These calculated values have been blurred a little, so none is exact.

Question: For the amorphous Ti₀.₅₀(Si,Ge)0.50 contact to Si₀.₅Ge₀.₅ with C substituted for Ge at film site 24 (neighbours: 7 Ti, wide sample 6), what is the segregation energy from the bulk in approximate HSE06 (VASP, unrelaxed)? Answer: 0.0 eV.
Property: segregation energy from the bulk; system: the Ga-on-Si defect in atomic layer 3 (site 3, next to 4 Si atoms) of the Si/amorphous Co₀.₅₀Si₀.₅₀ junction, sample 2; approximate r2SCAN (Ansatz, unrelaxed) value: 0.19 eV.
For substitutional Sn on Ge site 4 of plane 2, with 2 Ge and 2 Si nearest neighbors, in sample 2 of an amorphous Ni₀.₅₀(Si,Ge)0.50 contact to Si₀.₅Ge₀.₅, the approximate r2SCAN (VASP, unrelaxed, k points: 4, spin orbit: False) segregation energy from the bulk is about -0.27 eV.
Modelling P for Si in plane 1 (site 1, with 4 Si as neighbours) at a contact of amorphous Ti0.33Si0.67 on Si, sample 3 with approximate r2SCAN (Ansatz, unrelaxed, cells: 4), one finds that the segregation energy from the bulk is about -0.62 eV.
In this work, the segregation energy from the bulk for Al for Si in plane 1 (site 2, with 1 Ti, 2 Ge and 2 Si as neighbours) at a contact of amorphous Ti0.50(Si,Ge)0.50 on Si0.5Ge0.5, sample 9 at the approximate HSE06+SOC level is -0.8 eV.
The approximate r2SCAN (VASP, relaxed) segregation energy from the bulk for the As-on-Si defect in atomic layer 4 (site 1, next to 4 Si atoms) of the Si/amorphous Ti₀.₅₀Si₀.₅₀ junction, sample 1 is about -0.3 eV.
Using approximate r2SCAN (VASP, relaxed, k points: 4), we find that the segregation energy from the bulk for the As_Si defect at film site 8 of Si/a-Ti₀.₅₀Si₀.₅₀ interface sample 1 (coordination environment: 7 Ti, 1 Si) is -1.0 eV.
Q: What is the approximate r2SCAN (VASP, relaxed, cutoff ev: 420, datasets: semicore) segregation energy from the bulk for the As_Si defect at film site 11 of Si/a-Ti₀.₅₀Si₀.₅₀ interface sample 6 (coordination environment: 5 Ti, 2 Si)? A: about 0.13 eV.
The segregation energy from the bulk obtained with approximate HSE06+SOC for the Se-for-Si substitution at plane 3, site 5 (4-fold coordinated by Si) in wide sample 7 of the a-Ti₀.₅₀Si₀.₅₀-on-Si contact is about -1.2 eV.
We consider S_Ge at the a-Ti₀.₅₀(Si,Ge)0.50/Si₀.₅Ge₀.₅ contact (plane 2, site 3, 2 Ge + 2 Si neighbours, wide sample 1), for which the approximate HSE06+SOC segregation energy from the bulk is -1.94 eV.
For reference, the approximate r2SCAN (Ansatz, unrelaxed) segregation energy from the bulk for the As-on-Si defect in atomic layer 2 (site 1, next to 4 Si atoms) of the Si/amorphous Ti₀.₃₃Si₀.₆₇ junction, sample 1 is about -0.67 eV.
The predicted segregation energy from the bulk for Si-site B at the junction of amorphous Ti₀.₅₀(Si,Ge)0.50 with Si₀.₅Ge₀.₅ (sample no. 13, layer 2, site no. 1, local environment: 1 Ge, 3 Si), using approximate r2SCAN (VASP, unrelaxed, k points: 2), is -0.09 eV.
